Surrogate-model predictions for real and hypothetical materials.

[ML-r²SCAN+rVV10] double-layer ZnAl₂S₄ (remark: this method failed a lab check): interfacial work of separation = 0.449 J m⁻²
[ML-r²SCAN+rVV10] double-layer LiInP₂Se₆ (remark: this method failed a lab check): interfacial work of separation = 0.246 J m⁻²
[ML-r²SCAN+rVV10] bilayer SnPSe3 (remark: this method failed a lab check): interfacial work of separation = 0.260 J m⁻²
[ML-r²SCAN+rVV10] double-layer MnGa₂S₄ (remark: this method failed a lab check): interfacial work of separation = 0.298 J m⁻²